{"formula": "NbCo₂SiB", "sg": "I4mm, #107", "xc": "ML-r2SCAN meta-GGA", "solar absorptance of an opaque sample [%]": 43}
{"formula": "ZrGe₂AgN", "sg": "P4/mmm, #123", "xc": "ML-r2SCAN meta-GGA", "solar absorptance of an opaque sample [%]": 40}
{"formula": "SrCoSn₃", "sg": "Ama2, #40", "xc": "ML-r2SCAN+rVV10", "solar absorptance of an opaque sample [%]": 44}
{"formula": "Mn₂CrPd₃", "sg": "Cmmm, #65", "xc": "ML-r2SCAN meta-GGA", "solar absorptance of an opaque sample [%]": 41}
{"formula": "MoPt₂Al", "sg": "P4/mmm, #123", "xc": "ML-r2SCAN meta-GGA", "solar absorptance of an opaque sample [%]": 40}
{"formula": "La₂Ni₃CuSi₄", "sg": "P4̄m2, #115", "xc": "ML-r2SCAN meta-GGA", "solar absorptance of an opaque sample [%]": 45}
{"formula": "CuPt₂AuO₆", "sg": "Cmmm, #65", "xc": "ML-r2SCAN meta-GGA", "solar absorptance of an opaque sample [%]": 66}
{"formula": "Ca2AgAtTa6", "sg": "Cm", "xc": "ML-r2SCAN meta-GGA", "solar absorptance of an opaque sample [%]": 46}